Rh₁₂Pt₁₂AgNi₆Cu (space group P3m1, trigonal) / ML-r2SCAN / phonon-limited resistivity at 300 K 16 μΩ cm